Surrogate-model predictions

Within ML-estimated r2SCAN+rVV10, R-3m MgCN2(11-20) on I41/a BaWO4(101) is found to have a work per unit area to separate the interface into two free surfaces of 0.81 J/m2.
Within ML-estimated r2SCAN+rVV10, P42/mnm MgTa2O6(100) on Fm-3m BaSe(100) is found to have a work per unit area to separate the interface into two free surfaces of 0.71 J/m2.
the Sr3Ti2O7(001) [I4/mmm]/PdS2(001) [Pbca] interface was studied in ML-estimated r2SCAN+rVV10, where its work per unit area to separate the interface into two free surfaces equals 0.56 J/m2.
Pm-3n Nb3Sn(110) on Fd-3m La2Hf2O7(110) was studied in ML-estimated r2SCAN+rVV10 (remark: this method failed a lab check: work of separation), where its work per unit area to separate the interface into two free surfaces equals 1.52 J/m2.
Within ML-estimated r2SCAN+rVV10, the Cu3Al(001) [Pmmn]/Li3P(10-10) [P6_3/mmc] interface (remark: this method failed a lab check: work of separation) is found to have a work per unit area to separate the interface into two free surfaces of 1.33 J/m2.
Within ML-estimated r2SCAN+rVV10, the Na(100) [Im-3m]/TaAs(101) [I4_1md] interface is found to have a work per unit area to separate the interface into two free surfaces of 1.48 J/m2.
the TmIn3(111) [Pm-3m]/TaN(10-11) [P-6m2] interface was studied in ML-estimated r2SCAN+rVV10, where its work per unit area to separate the interface into two free surfaces equals 3.1 J/m2.
Pm-3n V3Sb(110) on Pm-3m YAg(110) was studied in ML-estimated r2SCAN+rVV10, where its work per unit area to separate the interface into two free surfaces equals 3.26 J/m2.